# Properties predicted by machine learning for real and hypothetical materials (not simulated directly)

Task: estimate the ML-r2SCAN+rVV10 shifted to the HSE06 gap result for MgAgNaBr₄ [Imma, No. 74].
Answer: refractive index for 589 nm light polarised parallel to the c-axis 1.86

Q: What does ML-r2SCAN+rVV10 shifted to the HSE06 gap give for N₁₆H₁₁ClOSe [P1̄, No. 2]?
A: The birefringence at 589 nm is 0.231.

Task: estimate the ML-DFT-r2SCAN result for HfTaW4 [F-43m].
Answer: average acoustic velocity 2.79 km/s

Q: What does ML-r2SCAN+rVV10 give for In₂BaSe₄ [Cccm, No. 66]?
A: The vibrational free energy at 100 K is 15.0 meV per atom.